Machine-learning estimates, not calculations

crystal & functional & remark & separation work [J/m²] \\
\hline
Fm-3m InTe(110) on Imma Zn2SnO4(010) [spinel (110)] & ML-predicted r2SCAN+rVV10 & this method failed a lab check: work of separation & 1.28 \\
fcc Au(110)/rhombohedral MoB$_{2}$(01$\bar{1}$2) stack & ML-predicted r2SCAN+rVV10 & - & 2.81 \\
orthorhombic Cu$_{2}$GeTe$_{3}$(010)/hexagonal SrCuAs(10$\bar{1}$2) stack & ML-predicted r2SCAN+rVV10 & this method failed a lab check: work of separation & 1.1 \\
TiSi$_{2}$(010) [Cmcm]/bcc Cs(110) stack & ML-predicted r2SCAN+rVV10 & - & 0.87 \\